ML-r2SCAN+rVV10 with HSE06 band edges predicts that the monoclinic ZrSe<sub>3</sub>(001)/orthorhombic MoO<sub>3</sub>(100) heterojunction has a VBO (ZrSe<sub>3</sub> relative to MoO<sub>3</sub>) of 2.87 eV.
an ML model of a dielectric-dependent hybrid+SOC gives the interface of KTaO<sub>3</sub> with La<sub>x</sub>Bi<sub>1−x</sub>ScO<sub>3</sub> (x = 0.5) (substrate: SrTiO<sub>3</sub>(001)) (remark: this method failed a lab check) a CBO (La<sub>0.5</sub>Bi<sub>0.5</sub>ScO<sub>3</sub> relative to KTaO<sub>3</sub>) of 1.08 eV.
ML-DFT-r2SCAN gives Ru<sub>5</sub>Sc<sub>4</sub>Sb (R3) a predicted band gap of 0.00 eV.
ML-DFT-r2SCAN gives Nd2GeO5 (P21/m) (remark: 4f levels left out) a predicted band gap of 4.40 eV.
ML-r2SCAN with hybrid band edges predicts that amorphous B<sub>0.6</sub>Si<sub>0.4</sub>O<sub>1.7</sub> deposited on GaN (remark: a learned potential made the glass; this method failed a lab check) has a ΔE<sub>c</sub> (barrier for electrons) of 4.54 eV.
ML-r2SCAN+rVV10 predicts that a K(110)/Li<sub>2</sub>O(111) stack (remark: this method failed a lab check) has a work of separation of 0.19 J/m2.
ML-r2SCAN+rVV10 gives a neutral Se vacancy in SbPSe3 (P21/c) (Se-rich) a ΔE<sub>f</sub> of 0.90 eV.
ML-DFT-r2SCAN predicts that Ge dissolved in Co (hcp) at 400 K has a grain boundary segregation free energy of -0.30 eV.